# Machine-learning estimates

Crystal & Space group & Case & Theory & Remark & Formation energy with the Fermi level at midgap [eV] \\
\hline
Ag2SiSe3 & P21/c & Pm on Ag's site, in the growth that favours it most & ML-r2SCAN with HSE06 band edges & further charges may be stable & 1.85 \\
KIn5S7 & P21/m & S on In's site, in the growth that favours it most & ML-r2SCAN+rVV10 with HSE06 band edges & further charges may be stable & 1.76 \\
Se3 Sr1 & P4̄2₁m, no. 113 & F(Se), in the growth that favours it most & ML-r2SCAN+rVV10 with HSE06 band edges & further charges may be stable & 1.40 \\
ordered Al₀.₂₅In₁.₅Ga₀.₂₅O₃ & Cmm2, no. 35 & La(Ga), in the growth that favours it most & ML-r2SCAN with HSE06 band edges & further charges may be stable & 2.01 \\